A fitted model's guesses for real and hypothetical materials.

Calculations on Pm-3m KMgF3(110) on Fm-3m SrSe(100) with ML-r2SCAN+rVV10 (remark: this method failed a lab check) yield a work of separation of 0.48 J/m2.
With ML-DFT-r2SCAN, we obtain for a-Ge24Se66Te10 (remark: a learned potential made the glass) a DC dielectric constant of 9.1.